Machine-learning estimates, not calculations

formula, space group, case, theory, remark, result
rutile SnO2, P42/mnm, "complex of W replacing a Sn atom and an extra, interstitial Cr atom", ML-HSE06, -, neutral-state association energy 0.88 eV
ZrSiO4, I41/amd, Hf on Zr's site next to a vacancy of Si, ML-estimated HSE06, shallow levels aren't counted, ε(0/-1) referenced to the valence band edge 2.11 eV
wurtzite GaN, -, Br substituting for N and C on the N sublattice on neighbouring sites, estimated HSE06, -, "energy lowering upon pairing, Br_N(+2) + C_N(-1) → Br_N–C_N(+1) 1.01 eV"
BeO, -, "vacancy-mediated W_Be (V_Be partner) in the 0 charge state, wurtzite", surrogate HSE06, -, rate-limiting migration barrier 2.78 eV
4H-silicon carbide, -, Pt substitutional on C complexed with a vanadium substitutional on Si, surrogate HSE06, -, pairing energy (energy cost of separating the pair) for E_F at the VBM 0.46 eV
α-Ge, -, Sn occupying one Ge site and one Cr atom in an interstitial position side by side, estimated HSE06, -, neutral-state association energy 0.05 eV
YF3, Pnma, "Au_int in charge state -1, orthorhombic", surrogate HSE06, -, migration barrier 0.89 eV
monoclinic HfO2, P21/c, W in place of one Hf atom beside Ti at a Hf site, ML-HSE06, -, reaction energy gain for Ti_Hf(-1) + W_Hf(-1) → Ti_Hf–W_Hf(-2) -0.13 eV
silicon, -, Al in place of one Si atom next to a Ga_Si substitution, ML-predicted HSE06, shallow levels aren't counted, transition level above valence band (-1/-2) 0.85 eV
hexagonal La2O3, -, complex of a strontium atom occupying a lanthanum site and a fluorine atom at an interstitial site, estimated HSE06, -, energy gain upon Sr_La(-1) + F_i(-1) → Sr_La–F_i(-2) 0.14 eV
Si2N2O, Cmc21, N vacancy next to a V_O vacancy, surrogate HSE06, shallow levels aren't counted, position of the 0/-1 level above the VBM 3.42 eV
alpha-Al2O3, -, Fe_Al-Ga_Al complex, ML-estimated HSE06, shallow levels aren't counted, -2/-3 thermodynamic level (from VBM) 7.99 eV